Estimates for ideal, clean interfaces

According to estimated r²SCAN+rVV10, cubic ScAl3 (110) grown on cubic LaP (100) (remark: this method failed a lab check: work of separation) has a work of interfacial separation of 1.28 J m⁻².
At the estimated r²SCAN+rVV10 level, rhombohedral Ni3S2 (10-11) grown on cubic GaN (100) (remark: this method failed a lab check: work of separation) shows a work of interfacial separation of 2.12 J m⁻².
At the estimated r²SCAN+rVV10 level, hexagonal TaB2 (10-11) grown on tetragonal W2B (211) shows a work of interfacial separation of 4.16 J m⁻².
According to estimated r²SCAN+rVV10, MgCu2-type ZrW2 (110) grown on cubic SrMg (110) has a work of interfacial separation of 2.36 J m⁻².
At the estimated r²SCAN+rVV10 level, rhombohedral Al2O3 (01-12) grown on orthorhombic Ge2ON2 (010) shows a work of interfacial separation of 2.17 J m⁻².
According to estimated r²SCAN+rVV10, rhombohedral BaSnF6 (10-10) grown on scheelite-type CaWO4 (001) has a work of interfacial separation of 0.52 J m⁻².
At the estimated r²SCAN+rVV10 level, cubic Co2MnGa (110) grown on rhombohedral AlF3 (11-20) (remark: this method failed a lab check: work of separation) shows a work of interfacial separation of 0.59 J m⁻².
According to estimated r²SCAN+rVV10, tetragonal ZnSnAs2 (110) grown on body-centered cubic Ag3PO4 (110) has a work of interfacial separation of 1.05 J m⁻².
According to estimated r²SCAN+rVV10, TiAl3-type NbGa3 (101) grown on body-centered cubic K (110) has a work of interfacial separation of 1.1 J m⁻².
At the estimated r²SCAN+rVV10 level, Fm-3m ScSe(100) on P21/m HfTe3(001) shows a work of interfacial separation of 1.16 J m⁻².
According to estimated r²SCAN+rVV10, anti-ThCr2Si2-type Gd2BiO2 (103) grown on tetragonal WSi2 (001) has a work of interfacial separation of 1.72 J m⁻².
At the estimated r²SCAN+rVV10 level, Ba(110) on Nb-ended Nb2AlC(0001) (211 MAX structure) (remark: this method has passed no lab check, and failed one on pairs that react) shows a work of separation (WoS) of 2.03 J m⁻².
At the estimated r²SCAN+rVV10 level, rhombohedral HgIn (01-12) grown on cubic HfN (100) shows a work of interfacial separation of 1.58 J m⁻².
At the estimated r²SCAN+rVV10 level, CsCl-type PrMg (100) grown on FeB-type ZrGe (010) shows a work of interfacial separation of 2.27 J m⁻².
At the estimated r²SCAN+rVV10 level, tetragonal HfSiS (001) grown on tetragonal Zr3Si (100) shows a work of interfacial separation of 1.81 J m⁻².
According to estimated r²SCAN+rVV10, cubic RuAl (100) grown on cubic ZrO2 (111) (remark: this method failed a lab check: work of separation) has a work of interfacial separation of 2.15 J m⁻².